* ZnSe–Al$_{0.4375}$Ga$_{0.5625}$Sb heterointerface, pseudomorphic on GaSb(110): ML-HSE06+SOC (remark: this method failed a lab check) hole barrier from the first layer into the second -1.16 eV